ML estimates:

We ran ML-r²SCAN on AlBi5Cd2Mn3O17 (P-1, triclinic) and found that its predicted E_g^dir is 1.31 eV.
We ran ML-r²SCAN on Ba2SmSbO6 (P21/c) and found that its normal-incidence reflectivity from ε_∞ is 0.112.
We ran ML-r²SCAN on the La-Y-Ag-Pd compound La2YAgPd8 (R3m, rhombohedral) and found that its optical reflectivity R at 550 nm is 54.3 %.
When C8H6ClN3O (P-1) is calculated with ML-r2SCAN+rVV10, the elastic constant C13 is 11 GPa.